compound & symmetry & case & functional & result \\
\hline
FrNbP2O8 & C2/m & - & ML-HSE & reflectance below the gap 0.0650 \\
Ce3GeCrS7 & P63 & - & ML-r²SCAN and HSE06 & largest longitudinal e 1.09 C/m² \\
PdCuSr & I4mm & - & ML-r²SCAN & reflectance (650 nm) 51.3 % \\
Nd4InSe3 & I4/mmm & - & ML-r²SCAN & resistivity times mean free path along best axis 27.6 ×10⁻¹⁶ Ω m² \\
Sn4Ga2Mn6Hf & P6/mmm & - & ML-r²SCAN & largest spin moment within a sphere 3.55 μB \\
Al3Na4Ge3O12I sodalite & - & for T = 300 K & ML-r²SCAN & lattice thermal diffusivity 1.53 mm²/s \\
Rh2AgNi7Zn5Sc5 & R3m & - & ML-r²SCAN & width of hyperbolic range 0.000 eV \\
V3Zn2O8 & P1 & - & ML-r²SCAN+U & hole mass (along c) 4.7 m_e \\
SnPdNiLaAs & P4/nmm & - & ML-r²SCAN & spin polarisation at Fermi level 1 % \\
Rh3BAl & Im-3m & - & ML-r²SCAN & Young's modulus 282 GPa \\
Hg2BaF6 & P-31m & - & ML-r²SCAN shifted to the HSE06 gap & estimated onset above band gap 0.911 eV \\
Ag2CeLaO2Te2 & P4mm & - & ML-r²SCAN & electron mass (in the ab plane) 4.5 m_e \\
IrCaNaH6 & F-43m & - & ML-r²SCAN & largest longitudinal d 0.8 pC/N \\
Cd5Ge5As3P2N5 & P1 & - & ML-r²SCAN & vibrational free energy (100 K) 46.1 meV/atom \\
C12H12N2O4 & Cc & - & ML-r²SCAN & elastic constant (C13) 11 GPa \\
P3H3CuN2 & P21/c & - & ML-r²SCAN+rVV10 shifted to the HSE06 gap & refractive index at long wavelengths 2.38 \\